Estimated by a model fitted to DFT

We ran ML-predicted r²SCAN+rVV10 on a rhombohedral Zr$_{3}$O (0001)/cubic NaCl (110) stack (remark: this method failed a lab check: work of separation) and found that its work of separation is 0.74 J/m². When Tl₂PtCl₆(100) [Fm-3m] grown on BAs(100) [F-43m] is calculated with ML-predicted r²SCAN+rVV10, the work of separation is 0.59 J/m². When a tetragonal AgAlSe$_{2}$ (110)/grossite CaAl$_{4}$O$_{7}$ (100) stack is calculated with ML-predicted r²SCAN+rVV10, the work of separation is 1.02 J/m². When Fm-3m Ir(111) on P2/c YTaO4(010) is calculated with ML-predicted r²SCAN+rVV10 (remark: this method failed a lab check: work of separation), the work of separation is 0.96 J/m².